Surrogate-model predictions

With ML-HSE06, we obtain for Cd replacing Zr adjacent to Ta replacing Hf in monoclinic HfZrO₄ (HZO) (Pc, No. 7) (ordered arrangement of the alloy atoms) (remark: shallow levels aren't counted) a transition level above valence band (+1/0) of 0.89 eV.
Calculations on Zn on Ga's site next to Zn on Ga's site in zinc-blende GaP (F-43m) with ML-estimated HSE06 yield a binding energy (positive if they attract) (Zn_Ga(-1) + Zn_Ga(-1) + h⁺ → Zn_Ga–Zn_Ga(-1)) of -0.02 eV.
Calculations on Br hopping between interstitial positions in zincblende zinc sulfide (+3 charge state) with ML-predicted r2SCAN yield a migration barrier of 1.13 eV.
With surrogate HSE06, we obtain for a Cu interstitial adjacent to an O interstitial in 4H-silicon carbide (remark: shallow levels aren't counted) a transition level above valence band (+1/-1) of 2.14 eV.